| formula | symmetry | system | theory | remark | E(0/1+) - E$_{VBM}$ [eV] |
|---|---|---|---|---|---|
| ordered Ga$_{0.5}$Al$_{1.5}$O$_{3}$ | Pc, monoclinic | H$_{i}$ | ML-r2SCAN with HSE06 band edges | further charges may be stable | 5.31 |
| beta′-gadolinium molybdate | - | Va$_{O}$ | ML-DD-RSH-CAM | further charges may be stable | 5.71 |
| SnGeO4 | P2/c | interstitial Ge | ML-HSE06 | further charges may be stable | 3.40 |
| CdZn$_{2}$Te$_{3}$ | Cc, monoclinic | Te$_{Cd}$ | ML-r2SCAN with HSE06 band edges | further charges may be stable | 0.49 |
| Bi$_{6}$CdO$_{7}$(PO$_{4}$)$_{2}$ | C2, monoclinic | Y$_{Cd}$ | ML-HSE06 | further charges may be stable | 3.71 |
| Ca$_{5}$ZnO$_{6}$ | C2/m, monoclinic | Sn$_{Zn}$ | ML-HSE06 | further charges may be stable | 3.38 |
| Ca$_{2}$FeTaO$_{6}$ | I4/m, tetragonal | Fe$_{Ca}$ | ML-DD-RSH-CAM | further charges may be stable | 3.00 |
| Cu2BeSnSe4 | I-4 | Al on Be's site | ML-DD-RSH-CAM | further charges may be stable | 1.53 |
| CaCN2 | I-42d | Mg on Ca's site | ML-r2SCAN with HSE06 band edges | further charges may be stable | 0.52 |
| MgAl$_{11}$Te$_{3}$S$_{10}$ | Pnma, orthorhombic | Va$_{S}$ | ML-HSE06 | further charges may be stable | 0.59 |
| Ca3SiO | Imma | Si vacancy | ML-HSE06 | further charges may be stable | 0.57 |
| BaLa2ZnS5 | I4/mcm | Al on Zn's site | ML-r2SCAN with HSE06 band edges | further charges may be stable | 2.34 |
| MgBeSi$_{2}$N$_{4}$ | I$\bar{4}$, tetragonal | Va$_{N}$ | ML-HSE06 | further charges may be stable | 3.92 |
| LaZnSb | F$\bar{4}$3m, cubic | Va$_{Sb}$ | ML-r2SCAN with HSE06 band edges | further charges may be stable | 0.39 |
| potassium ditellurite | C2/c, monoclinic | Va$_{Te}$ | ML-r2SCAN+rVV10 with HSE06 band edges | further charges may be stable | 1.00 |
| RbLuGeS$_{3}$ | P2$_{1}$/m, monoclinic | Rb$_{i}$ | ML-r2SCAN with HSE06 band edges | further charges may be stable | 1.75 |